A fitted model's guesses for materials that may not exist (not calculations).

Within ML-r2SCAN with hybrid band edges, the a-Ca0.5P0.5O1.5N0.17/4H-SiC heterojunction (remark: a learned potential made the glass; this method failed a lab check) is found to have a conduction band step from 4H-SiC to Ca0.5P0.5O1.5N0.17 of 2.39 eV. Ca3TiSn2O9 (P-3m1) was studied in ML-GW (G0W0@r2SCAN), where its predicted bandgap energy equals 5.24 eV.